ML-r2SCAN+rVV10 gives 51.1TiO<sub>2</sub>·40.2SiO<sub>2</sub>·8.7Ta<sub>2</sub>O<sub>5</sub> glass (remark: a learned potential made the glass) a ΔE<sub>f</sub> of -3.10 eV per atom.

ML-r2SCAN+rVV10 predicts that the (0001) surface of CsScSnCl6 (P312) has an E<sub>surf</sub> of 0.15 J m⁻².